Estimated by a model fitted to DFT

1. β-gallium oxide, C interstitial complexed with Ba substituting for Ga (C_{i}–Ba_{Ga}): estimated HSE (remark: shallow levels aren't counted) transition level above valence band (+1/0) 2.91 eV
2. hafnium oxide [Pca21], Mn interstitial complexed with Sr substituting for Hf (Mn_{i}–Sr_{Hf}): estimated HSE binding energy (positive if they attract) (Sr_Hf(-2) + Mn_i(-1) → Sr_Hf–Mn_i(-3)) 0.05 eV